Machine-learning estimates, not calculations

cubic Y$_{2}$O$_{3}$ (space group Ia-3, no. 206), nearest-neighbor Ti$_{\mathrm{Y}}$–O$_{\mathrm{i}}$ pair by ML-predicted hybrid DFT (HSE06) (remark: shallow levels aren't counted) => transition level ε(2−/3−) measured from the VBM 5.61 eV
fluorite CeO$_{2}$, nearest-neighbor C$_{\mathrm{O}}$–Co$_{\mathrm{i}}$ pair by ML-hybrid DFT (HSE06) (remark: shallow levels aren't counted) => transition level ε(5+/3+) measured from the VBM 1.95 eV
m-HfO$_{2}$, nearest-neighbor Li$_{\mathrm{i}}$–N$_{\mathrm{i}}$ pair by surrogate hybrid DFT (HSE06) (remark: shallow levels aren't counted) => transition level ε(3+/2+) measured from the VBM 1.79 eV
ordered Hf$_{0.5}$Zr$_{0.5}$O$_{2}$ (space group Pc, no. 7), nearest-neighbor F$_{\mathrm{O}}$–Ti$_{\mathrm{Zr}}$ pair, an ordered alloy by ML-hybrid DFT (HSE06) (remark: shallow levels aren't counted) => transition level ε(0/−) measured from the VBM 4.89 eV
zinc-blende AlAs (space group F-43m), N on As's site next to P on Al's site by surrogate hybrid DFT (HSE06) (remark: shallow levels aren't counted) => transition level ε(2+/+) measured from the VBM 0.53 eV
Ge, complex formed by substitutional bismuth and interstitial vanadium by surrogate hybrid DFT (HSE06) (remark: shallow levels aren't counted) => transition level ε(2+/+) measured from the VBM 0.35 eV
cuprite Cu$_{2}$O, nearest-neighbor W$_{\mathrm{Cu}}$–Mn$_{\mathrm{i}}$ pair by ML-estimated hybrid DFT (HSE06) (remark: shallow levels aren't counted) => transition level ε(+/0) measured from the VBM 1.36 eV
InP, nearest-neighbor C$_{\mathrm{P}}$–Sr$_{\mathrm{In}}$ pair by surrogate hybrid DFT (HSE06) (remark: shallow levels aren't counted) => transition level ε(0/2−) measured from the VBM 0.55 eV